formula, symmetry, theory, result
Sc5Se7, P-1, "ML-r2SCAN+rVV10, quasi-harmonic to first order", mean linear thermal expansion coefficient at 300 K from r2SCAN 12.0 ppm/K
SrPtS3, Pnma, ML-r2SCAN, mean linear CTE at 300 K 11.5 ppm/K
HfH, P-6m2, "ML-r2SCAN, quasi-harmonic to first order", mean linear thermal expansion coefficient at 300 K from r2SCAN 7.4 ppm/K
Li5Ca5Si8B2, P4/mmm, ML-r2SCAN, mean linear CTE at 300 K 15.7 ppm/K
K2Na2HgSb2, P42/mbc, ML-r2SCAN+rVV10, mean linear CTE at 300 K 29.6 ppm/K
SrPtZn2, Cmmm, ML-r2SCAN, mean linear CTE at 300 K 15.1 ppm/K
Zr2GaN, P63/mmc, ML-r2SCAN, mean linear CTE at 300 K 8.0 ppm/K
Gd2SiO5, C2/c, ML-r2SCAN, mean linear CTE at 300 K 6.3 ppm/K
CrNi9Ge2, P4/mmm, "ML-r2SCAN, quasi-harmonic to first order", mean linear thermal expansion coefficient at 300 K from r2SCAN 11.5 ppm/K
ZrPd2Tl, Fm-3m, "ML-r2SCAN, quasi-harmonic to first order", mean linear thermal expansion coefficient at 300 K from r2SCAN 15.5 ppm/K
MgSbAsO6, P-31c, ML-r2SCAN, mean linear CTE at 300 K 7.8 ppm/K
Sr2ZrO4, Pbam, "ML-r2SCAN+rVV10, quasi-harmonic to first order", mean linear thermal expansion coefficient at 300 K from r2SCAN 10.2 ppm/K
Mn2Sb2Te3S4, Imm2, "ML-r2SCAN+rVV10, quasi-harmonic to first order", mean linear thermal expansion coefficient at 300 K from r2SCAN 15.6 ppm/K
Zn2MnC, P63/mmc, "ML-r2SCAN, quasi-harmonic to first order", mean linear thermal expansion coefficient at 300 K from r2SCAN 15.1 ppm/K
SeFeO3, R-3, "ML-r2SCAN, quasi-harmonic to first order", mean linear thermal expansion coefficient at 300 K from r2SCAN 13.9 ppm/K
SrMg5Si2, Immm, ML-r2SCAN, mean linear CTE at 300 K 17.0 ppm/K
Sc3CoNi2, Cmmm, ML-r2SCAN, mean linear CTE at 300 K 11.6 ppm/K
ScNi2P2, P4/nmm, "ML-r2SCAN, quasi-harmonic to first order", mean linear thermal expansion coefficient at 300 K from r2SCAN 13.0 ppm/K
H26C30N5Cl5O9, P21/m, "ML-r2SCAN, quasi-harmonic to first order", mean linear thermal expansion coefficient at 300 K from r2SCAN 22.8 ppm/K
Mg3MnRh4, Im-3m, "ML-r2SCAN, quasi-harmonic to first order", mean linear thermal expansion coefficient at 300 K from r2SCAN 11.1 ppm/K
Ta4Co2C, Cm, "ML-r2SCAN, quasi-harmonic to first order", mean linear thermal expansion coefficient at 300 K from r2SCAN 6.2 ppm/K
K4IrH6, Im-3m, ML-r2SCAN, mean linear CTE at 300 K 29.2 ppm/K
Y2MgO4, Fd-3m, "ML-r2SCAN+rVV10, quasi-harmonic to first order", mean linear thermal expansion coefficient at 300 K from r2SCAN 7.0 ppm/K
RuCo2, Fd-3m, ML-r2SCAN, mean linear CTE at 300 K 9.3 ppm/K